Approximate values from a learned model for possibly hypothetical materials:

crystal	theory	remark	formation energy [eV/atom]
glassy Sc₂₀.₄Si₁₇.₄O₅₆N₆.₂	ML-DFT-r2SCAN	a learned potential made the glass	-3.10
glassy Si-Y-Al-O (cation ratio Si:Y:Al = 71:15:14)	ML-DFT-r2SCAN	a learned potential made the glass	-3.06